Estimates, from a fitted model

The ML-estimated thermal conductivity of ZrSe5 is of order 0.056 W/(cm K). The ML-estimated thermal conductivity of KSbTe2 is of order 0.009 W/(cm K). The ML-estimated thermal conductivity of WMg₂ is of order 0.71 W/(cm K). The ML-estimated thermal conductivity of Zn₀.₀₂Hg₀.₉₈S is of order 0.010 W/(cm K). The ML-estimated thermal conductivity of LiY₀.₇Lu₀.₃F₄ is of order 0.044 W/(cm K). The ML-estimated thermal conductivity of copper(I) fluoride (CuF) is of order 0.017 W/(cm K). The ML-estimated thermal conductivity of NiBr is of order 0.18 W/(cm K). The ML-estimated thermal conductivity of Co₂P₃ is of order 0.033 W/(cm K). The ML-estimated thermal conductivity of Yb₀.₇₅Zn₂Sb₂Rh₀.₂₅ is of order 0.025 W/(cm K). The ML-estimated thermal conductivity of Cs₆BaS₄ is of order 0.009 W/(cm K).